formula & theory & interface energy E_int [J/m²] \\
\hline
interface between Rh2Sb and AlGaSb2 (110) & ML-DFT (r2SCAN) & -0.01 \\
interface between strontium monogermanide and AlGaN2 (000-1) & ML-DFT (r2SCAN) & 1.41 \\
interface between TaCr2 and β-Ga2O3 (001) & ML-DFT (r2SCAN) & -0.08 \\
LaNi3 on AlSb(001) & ML-DFT (r2SCAN) & -0.60 \\
Ti3Ga on AlN(0001) & ML-DFT (r2SCAN) & 1.03 \\
Nb5Si3 on Ge(111) & ML-DFT (r2SCAN) & 1.20 \\
interface between Ti2Pd and c-BN (001) & ML-DFT (r2SCAN) & 2.29 \\
interface between Ta2AlC and gallium arsenide (100) & ML-DFT (r2SCAN) & 0.70 \\
interface between HfRh3 and InAlP2 (110) & ML-DFT (r2SCAN) & -0.06 \\
VRh3 on ZnTe(001) & ML-DFT (r2SCAN) & 0.92 \\
ScGa3 on c-BN(110) & ML-DFT (r2SCAN) & 2.90 \\
interface between PtSn and InAlAs2 (110) & ML-DFT (r2SCAN) & 0.69 \\